Surrogate-model predictions

ML-estimated HSE06 gives C on Hf's site next to P on Hf's site in baddeleyite-type HfO2 (remark: shallow levels aren't counted) a -1/-3 charge-state transition energy above the VBM of 4.28 eV.

surrogate HSE06 gives a nearest-neighbor pair of an extra, interstitial fluorine atom and tantalum on the gallium site in zinc-blende GaSb in F-43m a binding energy of the -1 complex of 0.22 eV.

ML-predicted HSE06 predicts that P on N's site next to W on Ga's site in wurtzite GaN in P63mc has a pair binding energy (P_N(0) + W_Ga(+3) → P_N–W_Ga(+3)) of 0.23 eV.

ML-HSE06 predicts that the P monovacancy and the Ta-on-In substitution on neighbouring sites in zinc-blende InP (remark: shallow levels aren't counted) has a transition level above valence band (+3/+2) of 0.3 eV.

ML-HSE06 predicts that a nearest-neighbor pair of substitutional selenium on the oxygen sublattice and beryllium replacing a magnesium atom in rock-salt MgO has a binding energy (positive if they attract) (Be_Mg(+1) + Se_O(+3) → Be_Mg–Se_O(+4)) of 1.65 eV.

ML-predicted HSE06 gives Re on Mo's site next to Ta on Mo's site in bulk 2H-MoS2 (remark: shallow levels aren't counted) an energy of the 0/-1 transition above the valence band top of 1.42 eV.

surrogate HSE06 predicts that an extra N atom between lattice sites next to one Cl atom in place of a host O atom in β-Ga2O3 (remark: shallow levels aren't counted) has a +2/0 level relative to the VBM of 1.92 eV.

ML-estimated HSE06 predicts that Te occupying one N site as a nearest neighbour of B substituting for Si in orthorhombic Si2N2O has a fixed-charge binding energy for B_Si(0) + Te_N(+1) → B_Si–Te_N(+1) of 2.37 eV.

ML-r2SCAN gives diffusing W interstitials carrying total charge +2 in ZnS in F-43m (zinc-blende) an activation energy for migration of 1.11 eV.

ML-estimated HSE06 gives the I_S-Na_W complex in bulk 2H-WS2 a binding energy (positive if they attract) (between neutral defects) of 2.65 eV.

ML-predicted HSE06 gives the Hf_Al-Mo_La complex in rhombohedral LaAlO3 a binding energy of the pair in charge state -2 of 0.83 eV.

ML-predicted HSE06 predicts that the nearest-neighbour pair of O at an interstitial site and a vacant F site in fluorite CaF2 has a binding energy (positive if they attract) (between neutral defects) of 4.9 eV.

estimated HSE06 predicts that a W_Hf substitution beside phosphorus in place of one oxygen atom in Hf0.5Zr0.5O2 in hafnia's polar orthorhombic form, with Hf and Zr in alternate (001) planes has a binding energy (positive if they attract) (P_O(-1) + W_Hf(-1) → P_O–W_Hf(-2)) of 0.58 eV.

ML-estimated HSE06 predicts that the Ag_Al-O_i complex in alpha-Al2O3 (remark: shallow levels aren't counted) has a transition level above valence band (+1/0) of 0.9 eV.

estimated HSE06 gives a cobalt interstitial paired with a vanadium interstitial in hafnon (hafnium silicate) a binding energy (positive if they attract) (between neutral defects) of 1.24 eV.

ML-predicted HSE06 gives Ag in place of one Si atom paired with Pd on the Si site in diamond cubic Si in Fd-3m (remark: shallow levels aren't counted) a transition level above valence band (0/-1) of 0.62 eV.